K2HgNpO6 in Fm-3m by ML-hybrid DFT (HSE06) => estimated bandgap energy 1.9 eV
Ru(0001) on MgF2(101) (rutile structure) by ML-r2SCAN+rVV10 with HSE06 band edges => electron barrier height 3.4 eV
Cs3RbTl2F6 in No. 12, Tl-site vacancy by ML-r2SCAN with HSE06 band edges (remark: further charges may be stable) => transition level ε(+/0) measured from the VBM 0.9 eV
YbTaAs in P4/nmm by ML-DFT (r2SCAN) => shear elastic modulus 53 GPa
Si25C23 in No. 156 by ML-DFT (r2SCAN) => r2SCAN electronic dielectric constant 7.0
K3Se3Cl in No. 38 by ML-r2SCAN+rVV10 => heat of formation -1.3 eV/atom
Cs2AgAuH6 in No. 139 by ML-DFT (r2SCAN) => m_e* 0.5 m₀
C15H17NO4 in No. 2 by ML-r2SCAN+rVV10, without spin-orbit coupling, over all directions => m_e* 8 m₀
Rb8Li3Ag21S16 in P21/m by ML-DFT (r2SCAN) => r2SCAN electronic dielectric constant 6.1
BaSrRhO in No. 38 by ML-hybrid DFT (HSE06) => estimated bandgap energy 0.0 eV
NiAl(110) on K-ended KMgF3(001) (cubic perovskite structure) by ML-r2SCAN+rVV10 (remark: this method failed a lab check) => work of separation 0.3 J/m^2
Y5Te3Sn2(0001) slab in No. 166 by ML-DFT (r2SCAN) => surface energy γ 1.0 J/m^2